Machine-learning estimates:

Calculations on glassy TiO2–ZrO2–B2O3–SiO2 (63.2 mol% TiO2, 27.4 mol% ZrO2, 5.3 mol% B2O3, 4.2 mol% SiO2) with ML-r2SCAN (remark: a learned potential made the glass) yield an εs of 23.4. With ML-PBEsol, we obtain for the (100) surface plane of Li6Cu (Cmcm, No. 63) a surface energy of 0.52 J/m2. With ML-HSE06, we obtain for Tl5AtF4 (Immm, No. 71) a predicted bandgap energy of 2.32 eV. Calculations on Fe3Ni2Mn2 (Cmmm) with ML-r2SCAN yield a B0 of 150 GPa.